## C$_8$H$_{10}$MnN$_{12}$ [P$\bar{1}$, No. 2]
ML-r2SCAN+rVV10 results
remark: without LO-TO splitting
highest zone-center phonon frequency: 3407 cm-1

## RbPbAu3Si2Te6 [P312], (0001) surface
ML-r2SCAN+rVV10 results
surface energy: 0.3 J/m2

## amorphous Ge77B12P11 oxynitride with 31% N
ML-r2SCAN+rVV10 results
remark: a learned potential made the glass
density: 3.9 g/cm³

## Y3Ta on amorphous HfO2
ML-DFT (r2SCAN) results
remark: a learned potential made the glass
unrelaxed work of separation: 3.8 J/m²

## Na(110) bonded to LiTaO$_3$(11$\bar{2}$0)
ML-r2SCAN+rVV10 with HSE06 band edges results
electron barrier: 0.4 eV

## K$_2$PbCd$_2$Se$_4$ [Pna2$_1$, No. 33]
ML-hybrid DFT (HSE06) results
predicted band gap: 2.4 eV

## GdAsS$_4$ [I4$_1$/a, No. 88], (001) surface plane
ML-r2SCAN+rVV10 results
ionization energy: 6.6 eV

## Hf$_3$ZnN [P$\bar{6}$m2, No. 187], (20$\bar{2}$1) surface plane
ML-DFT (r2SCAN) results
surface energy: 2.0 J/m2

## AlAs$_{1-x}$Sb$_x$ (x = 0.6875)/In$_{0.0625}$Al$_{0.3125}$Ga$_{0.625}$As heterostructure, (001) orientation, at the in-plane lattice constant of InP
ML-HSE06 + spin-orbit coupling results
remark: this method failed a lab check
electron barrier from the first layer into the second: -0.4 eV

## CuGd$_3$ [Immm, No. 71], (114) surface plane
ML-DFT (r2SCAN) results
work function: 3.2 eV

## BaAu$_2$SnTe$_4$ [I222, No. 23]
ML-DFT (r2SCAN) results
bulk modulus: 21 GPa

## KSr$_7$Na$_4$Nb$_4$O$_{24}$ [P$\bar{4}$3m, No. 215], neutral O vacancy (V$_{O}$), under oxygen-rich conditions
ML-DFT (r2SCAN) results
formation energy: -0.5 eV

## C$_{20}$H$_{10}$La$_2$O$_{18}$ [P$\bar{1}$, No. 2]
ML-hybrid DFT (HSE06) results
predicted band gap: 4.0 eV

## SrMg3V2N6 [P-1]
ML-DFT (r2SCAN) results
hole mass: 2.4 m_e

## a-BNH (atomic ratio B:N:H = 40:5:55, mass density 2.449 g cm⁻³)
ML-r2SCAN+rVV10 results
remark: a learned potential made the glass
formation energy: 0.0 eV/atom

## TiAsS [Pca21], neutral S vacancy, S-rich
ML-DFT (r2SCAN) results
formation energy: 2.8 eV